Estimates, from a fitted model

# ML-estimated elastic stiffness c_44 [GPa]; ML-estimated room-temperature thermal conductivity [W/(m K)]; ML-estimated average volume per atom [Å³]; ML-estimated highest zone-center phonon frequency [THz]; ML-estimated bulk modulus [gigapascals]
ErPdBr5, 8, 1.05, 30.8, 7.78, 15
Al0.7Ga0.3Ni, 110, 68, 11.97, 9.65, 160
K2AgBiCl6, 7.8, 0.422, 29.3, 8.39, 25
CsSi10, 52, 15.5, 20.2, 15.6, 80
As7N3, 20, 6.8, 19.37, 19.8, 37
SbSn2 (P6222, no. 180), 20, 17.4, 28.3, 3.60, 48
InOs3Pt5, 110, 21.7, 15.06, 6.17, 280
V3O, 100, 12.3, 11.50, 15.4, 220
F (Im-3m, no. 229), 1.6, 2.80, 15.47, 33.2, 3.9
Co0.2Fe0.8Te, 25, 2.28, 21.5, 7.65, 38
BiO, 19, 17.1, 17.99, 11.7, 72
Na2Si3Ni, 29, 13.1, 19.23, 14.4, 48
Mo3Sb5.97Te1.03, 71, 3.73, 22.5, 8.11, 110
CsH3F4, 4.1, 1.15, 14.86, 61.7, 11
MoC, 250, 130, 10.25, 17.7, 350
FeBrO, 6.7, 6.9, 18.41, 18.3, 33
Sr2Al2AgF11, 30, 1.23, 13.32, 19.7, 66
Cr0.59Fe0.41, 110, 6.7, 11.74, 10.1, 190
Cu5SiB2, 80, 36.1, 10.60, 18.8, 160
CaIF, 13, 2.33, 25.0, 10.3, 24
Ti1.39Pd0.61, 79, 28.7, 16.09, 9.48, 140
Ho2Pd2O7, 90, 4.85, 11.64, 19.9, 200
Zn0.95Ni0.05F2, 41, 5.6, 11.48, 15.7, 110
PrHf3, 38, 11.9, 24.8, 4.42, 75